Estimates for ideal, clean interfaces

Calculations on Ce (111)/Ti-ended Mn5Si3-structured Ti5Si3 (10−11) with surrogate r²SCAN+rVV10 (remark: this method has passed no lab check, and failed one on pairs that react) yield a work of separation of 2.84 J/m². With surrogate r²SCAN+rVV10, we obtain for Au (111)/Na3OCl (100) (remark: this method failed a lab check: work of separation) a work of separation of 0.94 J/m². With surrogate r²SCAN+rVV10, we obtain for LuVO4 (100)/CdSnAs2 (101) a work of separation of 0.46 J/m². Calculations on VB2 (10-11)/Hf (10-11) with surrogate r²SCAN+rVV10 yield a work of separation of 4.3 J/m².